Approximate values from a learned model:

| Crystal | Theory | Remark | Hole barrier from the first layer into the second [eV] |
|---|---|---|---|
| junction between Al₀.₀₆₂₅Ga₀.₉₃₇₅As₀.₅₆₂₅Sb₀.₄₃₇₅ and InₓAl₁₋ₓAs (x = 0.4375), (001) orientation, at the in-plane lattice constant of GaAs | ML-HSE06 + spin-orbit coupling | this method failed a lab check | 0.74 |
| GaAs0.125Sb0.875/Al0.75Ga0.25As0.8125Sb0.1875 on GaSb(001) | ML-HSE06 + spin-orbit coupling | this method failed a lab check | 0.50 |
| junction between AlₓGa₁₋ₓAs (x = 0.5) and In₀.₁₂₅Al₀.₈₇₅As₀.₁₂₅P₀.₈₇₅, (001) orientation, at the in-plane lattice constant of Si₀.₃₇₅Ge₀.₆₂₅ | ML-HSE06 + spin-orbit coupling | this method failed a lab check | 0.63 |
| junction between GaAs and Zn₀.₆₈₇₅Cd₀.₃₁₂₅S₀.₃₁₂₅Se₀.₆₈₇₅, (001) orientation, at the in-plane lattice constant of GaAs | ML-HSE06 + spin-orbit coupling | this method failed a lab check | 0.97 |
| junction between AlₓGa₁₋ₓN (x = 0.375) and Mg₀.₂₅Cd₀.₀₆₂₅Hg₀.₆₈₇₅O, (101̄0) orientation, at the in-plane lattice constant of Al₀.₅₆₂₅Ga₀.₄₃₇₅N | ML-HSE06 + spin-orbit coupling | this method failed a lab check | -0.56 |
| junction between AlAs₁₋ₓSbₓ (x = 0.75) and ZnTe, (001) orientation, at the in-plane lattice constant of InP | ML-HSE06 + spin-orbit coupling | this method failed a lab check | 0.25 |
| junction between InAs₁₋ₓSbₓ (x = 0.6875) and InₓGa₁₋ₓSb (x = 0.1875), (001) orientation, at the in-plane lattice constant of InP | ML-HSE06 + spin-orbit coupling | this method failed a lab check | -0.01 |
| In0.0625Ga0.9375Sb/In0.375Al0.625P on AlSb(110) | ML-HSE06 + spin-orbit coupling | this method failed a lab check | 0.90 |
| junction between InₓAl₁₋ₓP (x = 0.5) and Si₁₋ₓGeₓ (x = 0.375), (001) orientation, at the in-plane lattice constant of Ge | ML-HSE06 + spin-orbit coupling | this method failed a lab check | -0.86 |
| junction between Hg₀.₆₈₇₅Zn₀.₁₈₇₅Cd₀.₁₂₅S₀.₁₈₇₅Te₀.₈₁₂₅ and CdₓMg₁₋ₓTe (x = 0.8125), (001) orientation, at the in-plane lattice constant of CdTe | ML-HSE06 + spin-orbit coupling | this method failed a lab check | 0.42 |
| junction between HgSe and InP, (001) orientation, at the in-plane lattice constant of InP | ML-HSE06 + spin-orbit coupling | this method failed a lab check | 0.36 |
| InAs0.9375Sb0.0625/In0.25Al0.75As on InP(001) | ML-HSE06 + spin-orbit coupling | this method failed a lab check | 0.55 |
| junction between InAs₁₋ₓPₓ (x = 0.5) and In₀.₄₃₇₅Al₀.₀₆₂₅Ga₀.₅As, (110) orientation, at the in-plane lattice constant of Ge | ML-HSE06 + spin-orbit coupling | this method failed a lab check | -0.04 |
| junction between In₀.₃₇₅Ga₀.₆₂₅P₀.₂₅Sb₀.₇₅ and GaSb, (001) orientation, at the in-plane lattice constant of AlAs₀.₂₅Sb₀.₇₅ | ML-HSE06 + spin-orbit coupling | this method failed a lab check | -0.13 |
| junction between In₀.₅Al₀.₀₆₂₅Ga₀.₄₃₇₅As and Al₀.₆₂₅Ga₀.₃₇₅As₀.₀₆₂₅Sb₀.₉₃₇₅, (001) orientation, at the in-plane lattice constant of InAs₀.₆₂₅P₀.₃₇₅ | ML-HSE06 + spin-orbit coupling | this method failed a lab check | -0.35 |
| junction between InₓAl₁₋ₓN (x = 0.3125) and In₀.₁₂₅Al₀.₁₂₅Ga₀.₇₅N, (0001) orientation, at the in-plane lattice constant of GaN | ML-HSE06 + spin-orbit coupling | this method failed a lab check | -0.07 |
| junction between In₀.₃₁₂₅Al₀.₅Ga₀.₁₈₇₅N and InₓAl₁₋ₓN (x = 0.3125), (0001) orientation, at the in-plane lattice constant of GaN | ML-HSE06 + spin-orbit coupling | this method failed a lab check | 0.08 |
| junction between AlₓGa₁₋ₓP (x = 0.125) and In₀.₄₃₇₅Al₀.₁₈₇₅Ga₀.₃₇₅P, (001) orientation, at the in-plane lattice constant of Al₀.₅₆₂₅Ga₀.₄₃₇₅P | ML-HSE06 + spin-orbit coupling | this method failed a lab check | -0.13 |
| InP0.875Sb0.125/Al0.5Ga0.5As0.9375P0.0625 on InP(110) | ML-HSE06 + spin-orbit coupling | this method failed a lab check | 0.06 |
| junction between Al₀.₃₇₅Ga₀.₆₂₅As₀.₆₈₇₅P₀.₃₁₂₅ and AlAs₀.₄₃₇₅P₀.₃₁₂₅Sb₀.₂₅, (001) orientation, at the in-plane lattice constant of Al₀.₇₅Ga₀.₂₅Sb | ML-HSE06 + spin-orbit coupling | this method failed a lab check | 0.13 |
| junction between InₓGa₁₋ₓP (x = 0.5) and AlₓGa₁₋ₓP (x = 0.375), (001) orientation, at the in-plane lattice constant of AlP₀.₆₂₅Sb₀.₃₇₅ | ML-HSE06 + spin-orbit coupling | this method failed a lab check | -0.01 |
| junction between Al₀.₃₁₂₅Ga₀.₆₈₇₅As₀.₅P₀.₅ and InP, (001) orientation, at the in-plane lattice constant of GaAs | ML-HSE06 + spin-orbit coupling | this method failed a lab check | -0.03 |
| junction between In₀.₆₈₇₅Ga₀.₃₁₂₅As₀.₇₅P₀.₂₅ and GaP₁₋ₓSbₓ (x = 0.5625), (001) orientation, at the in-plane lattice constant of GaP₀.₅₆₂₅Sb₀.₄₃₇₅ | ML-HSE06 + spin-orbit coupling | this method failed a lab check | -0.36 |
| junction between AlAs₁₋ₓSbₓ (x = 0.3125) and InₓGa₁₋ₓP (x = 0.875), (001) orientation, at the in-plane lattice constant of InP | ML-HSE06 + spin-orbit coupling | this method failed a lab check | 0.31 |
| Al0.375Ga0.625N/In0.0625Al0.25Ga0.6875N on Al0.1875Ga0.8125N(0001) | ML-HSE06 + spin-orbit coupling | this method failed a lab check | -0.18 |
| CdS0.0625Se0.9375/GaSb on InAs(001) | ML-HSE06 + spin-orbit coupling | this method failed a lab check | -1.46 |
| MgSe0.4375Te0.5625/ZnSe0.3125Te0.6875 on InP(001) | ML-HSE06 + spin-orbit coupling | this method failed a lab check | -0.61 |
| junction between InₓGa₁₋ₓAs (x = 0.25) and In₀.₂₅Ga₀.₇₅As₀.₅Sb₀.₅, (001) orientation, at the in-plane lattice constant of Al₀.₂₅Ga₀.₇₅P | ML-HSE06 + spin-orbit coupling | this method failed a lab check | -0.68 |
| junction between AlₓGa₁₋ₓSb (x = 0.1875) and Al₀.₄₃₇₅Ga₀.₅₆₂₅As₀.₂₅Sb₀.₇₅, (001) orientation, at the in-plane lattice constant of InP | ML-HSE06 + spin-orbit coupling | this method failed a lab check | 0.32 |
| junction between InAs and Hg₀.₀₆₂₅Cd₀.₇₅Mg₀.₁₈₇₅Se, (001) orientation, at the in-plane lattice constant of InAs | ML-HSE06 + spin-orbit coupling | this method failed a lab check | 0.85 |
| junction between ZnₓCd₁₋ₓTe (x = 0.3125) and Hg₀.₃₁₂₅Zn₀.₅₆₂₅Cd₀.₁₂₅Te, (110) orientation, at the in-plane lattice constant of CdTe | ML-HSE06 + spin-orbit coupling | this method failed a lab check | -0.22 |
| junction between AlAs₁₋ₓSbₓ (x = 0.5625) and AlAs, (001) orientation, at the in-plane lattice constant of InP | ML-HSE06 + spin-orbit coupling | this method failed a lab check | 0.48 |